crystal	space group	theory	resistivity ρ at 300 K [μΩ cm]
Ga$_7$Pt intermetallic	Fm$\bar{3}$m, no. 225	ML-GGA-PBEsol	14.5